1. Sr2Ir4RhSi3 in C2/m: ML-r²SCAN CIE L* 76.6
2. Cu7Au3Ga4 in C2/m: ML-r²SCAN CIE L* 84.6
3. BaZnAs2Sn in I4mm: ML-r²SCAN CIE L* 71.2
4. Sc2Rh4Ir2C in I4/mmm: ML-r²SCAN CIE L* 78.2
5. Zr4Ru3Pd in Pmmm: ML-r²SCAN CIE L* 74.8
6. GeCoZn2 in P4/mmm: ML-r²SCAN CIE L* 79.0
7. Ge2MgAu4Zn3 in P-4m2: ML-r²SCAN CIE L* 83.8
8. Ti2NbRu3 in P4/mmm: ML-r²SCAN CIE L* 81.0
9. YMg2Au2Cu2 in R-3m: ML-r²SCAN CIE L* 83.1
10. Sn3Au12In in P-6m2: ML-r²SCAN CIE L* 87.4
11. Zn4Ga3Fe2Si3Rh12 in P1: ML-r²SCAN CIE L* 77.5
12. Y2Sn2PdPt3 in P-62m: ML-r²SCAN CIE L* 73.1
13. Ba3Ga4Al2 in C2/m: ML-r²SCAN CIE L* 72.7
14. YMo2N4 in Cmcm: ML-r²SCAN CIE L* 70.3
15. Zr4In3SnGe8 in C2/m: ML-r²SCAN CIE L* 81.3
16. Al8Ni2Zn3 in Cmmm: ML-r²SCAN CIE L* 81.6